Estimates, from a fitted model

Columns: ML-estimated band gap [eV]; ML-estimated Debye θ [K]; ML-estimated modulus of compression [gigapascals]; ML-estimated optical dielectric constant; ML-estimated coefficient of thermal conductivity [W/mK]
hexagonal SrGeSi3O9 (#188) 6.6 594 130 2.7 2.8
Ga$_2$SeCl$_2$O$_{11}$ 5.5 300 28.0 2.9 1.7
Sr$_{1.8}$Ba$_{0.2}$GaNbO$_6$ (I4/m, #87) 3.8 445 158 4.3 3.2
DyErV$_2$O$_8$ 3.6 414 133 4.0 6.3
Cs3Sb0.65Bi1.35Cl9 2.9 147 14.7 3.6 0.30
Ta0.2Nb1.8RuO7 1.5 483 176 6.8 3.0
Ba$_2$As$_{1.32}$Sb$_{0.68}$S$_5$ 1.9 216 30.4 5.9 0.70
P-43m LiTiAg3O4 2.2 244 83 4.6 1.2
K$_2$CdI$_4$ 3.6 109 11.1 3.4 0.49
Pnma Ag3P0.4As0.6O4 1.9 227 80 4.2 1.1
Ba$_{1.95}$Ca$_{0.05}$ZnAsN 1.1 222 46.9 8 1.4
VO$_2$F$_8$Cl 3.7 206 10.6 2.2 1.0
BaIn$_{0.19}$Si$_{2.81}$ 0.9 318 44.7 12 6.6
RbAg$_2$Sb (Fm$\bar{3}$m, #225) 0.8 134 29.2 10 1.9
LaAs$_2$Ge$_2$ 0.43 290 68 18 5.9
Cs$_2$LiCeCl$_6$ 3.9 184 21.4 2.6 0.70
HoBiW3O11 3.2 309 103 4.9 1.4
CsY(PS3)2 3.3 196 20.7 4.5 0.9
Y$_4$GaBS$_9$ 2.7 334 74 6.0 1.5
Li$_3$Y$_{0.99}$Gd$_{0.01}$Cl$_6$ 6.8 282 25.9 2.9 1.2
aluminum monotelluride (AlTe) 2.1 199 27.9 7.8 7.9
Yb$_{0.8}$Sc$_{0.2}$Ga$_3$C$_3$ 1.1 454 135 10 6.0
P21/c Rb2NaYI6 3.6 119 12.4 3.4 0.49
Cr0.06Ga0.94Ag2FeF7 3.6 284 71 2.4 1.2